NdHo3Mo4Cl4O16 (C2/m), Cl on O's site, in the growth that favours it most
functional: ML-r²SCAN with HSE06 band edges
remark: further charges may be stable
E_form (E_F at midgap): 1.08 eV